Estimates from a network trained on simulations for real and hypothetical materials.

We ran ML-r²SCAN+U on CaMn(BO3)2 (R-3) (at 300 K) and found that its isotopically pure κph is 14.3 W/m·K.

We ran ML-DFT (r2SCAN) on La6TeO12 (P6) (temperature: 300) and found that its mean κ_lat at 300 K with no phonon–isotope scattering (r2SCAN phonon BTE) is 3.9 W/m·K.

When BaCuF4 (Cmc2_1) (at 300 K) is calculated with ML-DFT (r2SCAN), the isotopically pure κph is 1.24 W/m·K.

We ran ML-DFT (r2SCAN) on Sr10HfBi6O21 (I-4) (temperature: 300) and found that its mean κ_lat at 300 K with no phonon–isotope scattering (r2SCAN phonon BTE) is 1.33 W/m·K.

When Te11S (P2) (temperature: 300) is calculated with ML-r²SCAN+rVV10, the mean κ_lat at 300 K with no phonon–isotope scattering (r2SCAN phonon BTE) is 1.05 W/m·K.

When Ba3PtZrS6 (Cc) is calculated with ML-r²SCAN+rVV10, the mean κ_lat at 300 K with no phonon–isotope scattering (r2SCAN phonon BTE) is 1.10 W/m·K.

We ran ML-DFT (r2SCAN) on MgCrO4 (magnesium chromate) (Pbcn) (at 300 K) and found that its isotopically pure κph is 3.3 W/m·K.

We ran ML-r²SCAN+rVV10 on ordered Cd0.5Zn0.5Te0.5S0.5 (R3m) and found that its mean κ_lat at 300 K with no phonon–isotope scattering (r2SCAN phonon BTE) is 7.7 W/m·K.